Machine-learning estimates, not calculations

Crystal & Functional & Remark & Ideal work of separation [J/m2] \\
\hline
Hf$_3$AlN(001) (Cmcm) deposited on Sb$_2$Te(0001) (P$\bar{3}$m1) & ML-r2SCAN+rVV10 & - & 1.87 \\
Fm-3m RbI(100) on P41212 SiO2(100) & ML-r2SCAN+rVV10 & - & 1.07 \\
Co$_2$Al$_9$(101) (P2$_1$/c) deposited on HfSe$_2$(0001) (P$\bar{3}$m1) & ML-r2SCAN+rVV10 & this method failed a lab check: work of separation & 0.95 \\
Cs$_2$PbCl$_6$(100) (Fm$\bar{3}$m) deposited on MgTe$_2$(100) (Pa$\bar{3}$) & ML-r2SCAN+rVV10 & - & 0.18 \\
Ta(100) (Im$\bar{3}$m) deposited on FePd(101) (P4/mmm) & ML-r2SCAN+rVV10 & - & 3.97 \\
Fm-3m HoS(100) on P63/mmc Ti2GaN(0001) & ML-r2SCAN+rVV10 & - & 2.35 \\
GaN(11$\bar{2}$0) (P6$_3$mc) deposited on La$_2$Si$_2$O$_7$(011) (P2$_1$/c) & ML-r2SCAN+rVV10 & - & 1.23 \\
ErSb(100) (Fm$\bar{3}$m) deposited on DyH$_2$(111) (Fm$\bar{3}$m) & ML-r2SCAN+rVV10 & - & 1.34 \\
Al(100) (Fm$\bar{3}$m) deposited on Bi$_2$In$_4$S$_9$(100) (P2$_1$/m) & ML-r2SCAN+rVV10 & this method failed a lab check: work of separation & 0.58 \\
SiC$_2$N$_4$(110) (Pn$\bar{3}$m) deposited on LiC(101) (Immm) & ML-r2SCAN+rVV10 & - & 0.3 \\
Ti$_3$O(0001) (P$\bar{3}$1c) deposited on HfRu(110) (Pm$\bar{3}$m) & ML-r2SCAN+rVV10 & - & 4.51 \\
Pr$_2$O$_2$S(0001) (P$\bar{3}$m1) deposited on Pb$_3$O$_4$(110) (Pbam) & ML-r2SCAN+rVV10 & - & 0.74 \\
CaSnO$_3$(10$\bar{1}$4) (R$\bar{3}$) deposited on Pb$_2$ZrTiO$_6$(110) (I4mm) [perovskite (100)] & ML-r2SCAN+rVV10 & - & 1.59 \\
Cr(100) (Im$\bar{3}$m) deposited on InSb(100) (F$\bar{4}$3m) & ML-r2SCAN+rVV10 & this method failed a lab check: work of separation & 1.99 \\
P4/nmm BiOI(001) on P4/nmm PbBrF(001) & ML-r2SCAN+rVV10 & - & 0.33 \\
ZrO$_2$(110) (Pca2$_1$) deposited on BaTiO$_3$(100) (P4mm) & ML-r2SCAN+rVV10 & - & 1.93 \\